Values estimated by a neural network for known or invented materials (not calculations)

compound, symmetry, theory, remark, top optical phonon [cm⁻¹]
orthorhombic CaCu₂ZrO₄, Pbcm, ML-r²SCAN, without LO-TO splitting, 742
Ba2ScVO6, P-1, ML-r²SCAN, without LO-TO splitting, 814
trigonal Ti₃Au₄N₂, P3̄m1, ML-r²SCAN, without LO-TO splitting, 567
Cu2C, P4/nmm, ML-r²SCAN, without LO-TO splitting, 1060
ScInW3O12, P31m, ML-HSE06, without LO-TO splitting, 1054
trigonal Ca₄SnTe₅, P3̄m1, ML-r²SCAN+rVV10, without LO-TO splitting, 212
hexagonal Li₃Be₁₂In₇GaP₁₇, P6₃, ML-HSE06+D3, without LO-TO splitting, 604
orthorhombic MgMoWO₆, P2₁2₁2, ML-r²SCAN+rVV10, without LO-TO splitting, 872